# Estimates from a network trained on simulations for real and hypothetical materials (not first-principles results)

[ML-r2SCAN+rVV10] beryllium zinc telluride BeZn2Te3 (Cc, no. 9), (101) slab, from the bulk band edges: ionization potential (IP) = 5.35 eV
[ML-DFT (r2SCAN)] amorphous SiO2/HfO2 interface modified by an oxide layer of 75 at.% P and 25 at.% Pa on a cation basis (remark: a learned potential made the glass; this method failed a lab check; the HfO2 is largely crystalline): Vt shift = -0.555 V
[ML-r2SCAN+D3] Ga11Ge12S77 glass (at.%) (remark: a learned potential made the glass): formation energy = -0.21 eV atom⁻¹
[ML-r2SCAN with HSE06 band edges] barium fluorotitanate (R-3m, no. 166), substitutional Pr on the Ba site (Pr_Ba) (remark: further charges may be stable; 4f levels left out): (0/+) defect level above the top of the valence band = 5.03 eV
[ML-DFT (r2SCAN)] intermetallic Th6W23 (Fm-3m, no. 225): Drude plasma frequency = 3.17 eV
[ML-DFT (r2SCAN)] ordered Hf0.5Zr0.5C (Fd-3m, no. 227), neutral C vacancy (V_C), C-rich regime: energy of formation = 1.35 eV
[ML-hybrid DFT (HSE06)] magnesium arsenide MgAs4 (P21/c, no. 14): predicted band gap = 0.73 eV
[ML-r2SCAN with HSE06 band edges] ScGa2 contact to c-BN (001) (remark: this method failed a lab check): electron Schottky barrier = 3.09 eV
[ML-r2SCAN+rVV10] amorphous Pt81Ba11Hf8 oxide (remark: a learned potential made the glass): density ρ = 7.72 g/cm3
[ML-DFT (r2SCAN)] glassy Ga76Zn24 (at.%) (remark: a learned potential made the glass): formation energy = 0.08 eV atom⁻¹
[ML-r2SCAN+rVV10] PS2Th3 (P-62m, no. 189): B0 = 117 GPa
[ML-r2SCAN+rVV10] silver zinc cobalt sulfide Ag2ZnCoS3 (P63mc, no. 186): B0 = 77 GPa
[ML-r2SCAN+rVV10 with HSE06 band edges] yttrium platinum selenide Y2PtSe4 (P21/c, no. 14), substitutional N on the Se site (N_Se) (remark: further charges may be stable): (-/0) defect level above the top of the valence band = 0.28 eV
[ML-DFT (r2SCAN)] crystalline W3Hf/Al2O3, interfacial oxygen 4.5 nm⁻² (remark: a learned potential made the glass; this method failed a lab check): effective gate work function φm,eff = 4.18 eV
[an ML model of a dielectric-dependent hybrid with spin–orbit coupling] Sr0.5Pb0.5SnO3–Sr0.5Pb0.5Hf0.5Ge0.5O3 heterointerface, (001) orientation, at the in-plane lattice constant of PrScO3 (remark: this method failed a lab check): valence-band offset (first layer minus the second layer) = -0.20 eV
[ML-HSE06 with spin–orbit coupling] GaAsP (62.5% P)–Si0.46875Ge0.4375Sn0.09375 heterointerface, (001) orientation, at the in-plane lattice constant of GaAs0.5625P0.4375 (remark: this method failed a lab check): conduction-band offset (second layer minus the first layer) = -0.40 eV
[an ML model of a learned potential] Si0.72Sc0.28O1.57N0.19 glass: density ρ = 2.68 g/cm3
[ML-hybrid DFT (HSE06)] lithium silver platinum oxide Li5Ag3Pt4O12 (C2/m, no. 12): high-frequency relative permittivity = 5.37
[ML-r2SCAN+rVV10 with HSE06 band edges] NiSb (10-10) contact on CaMg2As2 (0001) (remark: this method failed a lab check): electron Schottky barrier = 1.42 eV
[ML-DFT (r2SCAN)] BaLu2O4 (Pnma): mh = 2.91 m_e
[ML-HSE06 with spin–orbit coupling] InP–MgSSe (62.5% Se) heterointerface, (001) orientation, at the in-plane lattice constant of InP (remark: this method failed a lab check): conduction-band offset (second layer minus the first layer) = 0.84 eV
[ML-DFT (r2SCAN)] Hf3IrCl4 (P-6m2), (11-20) surface: surface energy γ = 0.14 J m-2
[ML-DFT (r2SCAN)] Rh2CuZn (R-3m): ΔEf = -0.15 eV atom⁻¹
[ML-r2SCAN+rVV10] K4Sn3S8 (C2/m): predicted band gap = 2.32 eV
[ML-DFT (r2SCAN)] cesium trifluorostannate (P-4b2, no. 117): ε∞ (r2SCAN) = 2.70
[ML-DFT (r2SCAN)] scandium cobalt germanide ScCoGe2 (I4/mmm, no. 139): ΔEf = -0.49 eV atom⁻¹
[ML-DFT (r2SCAN)] Be3LaNi7Si3Zn8 (I-4c2, no. 120): shear modulus of elasticity = 68 GPa
[ML-r2SCAN and r2SCAN+rVV10] potassium lead chloride KPbCl3 (Pnma, no. 62): high-frequency relative permittivity = 3.39
[ML-hybrid DFT (HSE06)] rubidium indium bromide Rb3InBr4 (P1, no. 1): predicted band gap = 3.88 eV
[an ML model of a learned potential] amorphous Ge35Sb6Se32Te27: density ρ = 4.94 g/cm3
[ML-DFT (r2SCAN)] Co2NiGe7 (I4/mmm), (110) surface: surface energy γ = 0.89 J m-2
[ML-DFT (r2SCAN)] intermetallic La3Co2In3 (C2/m, no. 12): B0 = 56 GPa